Na2MgCuMoO5 [I4mm, #107]; ML-r2SCAN+U; E_f -1.94 eV per atom
Ti4P3 contact on AlN(000-1); ML-r²SCAN; interface energy per unit area 2.22 J m-2
KCd4SbP2 [R-3m, #166]; ML-r2SCAN+rVV10; G 21.1 GPa
orthorhombic LaOS(201) grown on cubic MnO(100); ML-r2SCAN+rVV10 (remark: this method failed a lab check); work per unit area to separate the interface into two free surfaces 0.98 J m-2